Estimated by a model fitted to DFT

Q: What does ML-HSE06 give for the K_Si-F_i complex in α-quartz SiO2?
A: The pair binding energy at total charge -3 is 0.1 eV.

Task: estimate the ML-HSE06 result for a nearest-neighbor pair of a F_O substitution and As substituting for Zr in m-ZrO2.
Answer: fixed-charge binding energy (q = -2) 0.97 eV